These calculated values have been blurred a little, so none is exact

ferroelectric orthorhombic HfO2, Sr at a Hf site beside a Sc_Hf substitution by approximate HSE06 -> -1/-3 charge-state transition energy above the VBM 1.62 eV